Values estimated by a neural network for real and hypothetical materials (not calculations):

With ML-HSE06 with spin-orbit coupling where it matters, averaged at 300 K, over all directions, we obtain for K$_2$Ta$_4$O$_{11}$ [R$\bar{3}$c] a direction-averaged hole mass from HSE06 of 3 mₑ.
With ML-r2SCAN meta-GGA, we obtain for ScAsO$_4$·H$_2$O [P$\bar{1}$] a hole effective mass of 6 mₑ.